formula	space group	theory	result
Ba2Mg2Sb3	C2/m	ML-r²SCAN+rVV10	B/G 1.52
MnCo₂Si₄	Pnma	ML-r2SCAN	absorptive part of the interband relative permittivity at 0.5 eV 24.2